{"compound": "Al₂CrInFe₂N₂", "space_group": "No. 123", "method": "ML-HSE06", "estimated bandgap [eV]": 0.0}